Machine-learning estimates, not calculations

crystal; method; remark; result
Fm-3m Pd(111) on Pnma PtSi(100); surrogate r2SCAN+rVV10; -; work of separation per unit area 3.9 J/m2
La(001)/LaB₆(111) stack; surrogate r2SCAN+rVV10; this method has passed no lab check, and failed one on pairs that react; interface separation energy 2 J/m2
cubic NbN(100)/trigonal SrMg₂Sb₂(0001) interface; surrogate r2SCAN+rVV10; this method failed a lab check: work of separation; work of separation per unit area 1 J/m2
Pt(001)/TiAl-terminated Ti₃AlC(001) stack; surrogate r2SCAN+rVV10; this method has passed no lab check, and failed one on pairs that react; interface separation energy 5.3 J/m2
fcc Cu(110)/bcc Ra(110) interface; surrogate r2SCAN+rVV10; -; work of separation per unit area 1.9 J/m2
Sn(100) on TiSi2(111) (C49 structure); surrogate r2SCAN+rVV10; this method has passed no lab check, and failed one on pairs that react; interface separation energy 1.2 J/m2
I4/mmm WSi2(001) on Pa-3 MgSe2(100); surrogate r2SCAN+rVV10; this method failed a lab check: work of separation; work of separation per unit area 1.2 J/m2
Pnma Pt2Ge3(100) on I41/amd ThSiO4(110); surrogate r2SCAN+rVV10; this method failed a lab check: work of separation; work of separation per unit area 1 J/m2
zinc-blende ZnTe(110)/cubic Si(110) interface; surrogate r2SCAN+rVV10; -; work of separation per unit area 1.3 J/m2
tetragonal ZrH₂(101)/orthorhombic Gd₃GaO₆(110) interface; surrogate r2SCAN+rVV10; this method failed a lab check: work of separation; work of separation per unit area 1.2 J/m2
cubic LaTe(100)/tetragonal NbP(001) interface; surrogate r2SCAN+rVV10; -; work of separation per unit area 2.3 J/m2
Na(110)/LaPO₄(001) stack; surrogate r2SCAN+rVV10; this method failed a lab check: a work of adhesion's change between two substrates; interface separation energy 0.7 J/m2